Estimates, from a fitted model

compound | ML-estimated maximum zone-centre phonon frequency [cm-1]
Si0.79Ge0.21 = 500
K4Sn3F10 = 470
Lu2CoIO6 = 690
RbLiSb2PF13 = 760
CdCo2O4 (cadmium cobaltite) = 660
Pd3Si11 = 430
Li6CoH10N2O6 = 3000
Pr3SnCd = 150
BaSn(GeTe3)3 = 250
Ca3Sc2O6 = 670
Be2FeH6 = 2300
GaAs0.08P0.92 = 380
Ba3CCl7N = 1100
RbSeCN0.9O0.1 = 2300
CeFeWO6 = 830
Ho2Se3 (holmium(III) selenide) = 210
Rb2MgBr4 (space group P4/mmm) = 240
Sn7Cl2F12 = 470
Hg3S2Se = 290
SrFeB4 = 890
Ba0.6La0.4FeO3 = 630
NiS3V (space group C2/m) = 430
MnPS0.17Se2.83 = 520
CuSe2I = 220
Gd1.92La0.08CuO4 = 560
Mg2As0.24P1.76O7 = 1200
Ce3TlC = 300
B4Au2O9 = 1200
DyCo3(ScO3)4 (space group R32) = 720
Rb0.8Cs0.2LiF3 (space group Pm-3m) = 460
YScO4 = 840
BaGaO4Tb (space group I4/mmm) = 700